Q: What does an ML model of a learned potential give for non-crystalline S67As27Si6?
A: The ρ_mass is 2.55 g/cc.

Task: estimate the ML-RPBE result for a (121) slab of Zn4Ge [I4/m, tetragonal].
Answer: ΔE_H (RPBE) 0.42 eV

Q: What does ML-hybrid DFT (HSE06) give for non-crystalline Al0.68Sc0.32O1.37N0.09 (remark: a learned potential made the glass)?
A: The estimated gap with tail states is 4.69 eV.

Task: estimate the ML-DFT (r2SCAN) result for Zn3V2O8 [P-1, triclinic].
Answer: bulk modulus B_0 92 GPa